Machine-learning estimates, not calculations

{"compound": "hafnium zirconate", "space_group": "Pc", "system": "substitutional Ag impurity at the Zr site complexed with the Hf vacancy, ordered alloy", "method": "ML-HSE06 hybrid DFT", "binding energy (positive if they attract) (between neutral defects) [eV]": 1.25}